formula	symmetry	method	static dielectric constant
silver indium zirconium selenide AgInZrSe3	Cmcm	ML-r2SCAN meta-GGA	100
BaB2S4	P312	ML-r²SCAN and HSE06	8.0
Zn2La2CdTi3O12	Cm	ML-r2SCAN meta-GGA	79
Si14H10O6Ta	C2/m	ML-r²SCAN and r²SCAN+rVV10	5.64
magnesium nickel vanadium oxide MgNi10V2O16	P1	ML-r²SCAN+U and HSE06	13.8
zinc aluminum iron oxide Zn2Al3FeO8	R-3m	ML-r²SCAN+U and HSE06	10.2
indium aluminum molybdenum oxide InAl2MoO6	P-3m1	ML-PBEsol+U	10.3
manganese tin fluoride MnSnF4	C2	ML-r²SCAN+U and HSE06	16.7
CaLaWO4F3	P-1	ML-r²SCAN and HSE06	13.2
K2GeP2	Ibam	ML-r²SCAN and r²SCAN+rVV10	9.6
BaSiTeO6	P-6c2	ML-r2SCAN meta-GGA	9.0
MgSeO3	Pnma	ML-r2SCAN meta-GGA	9.2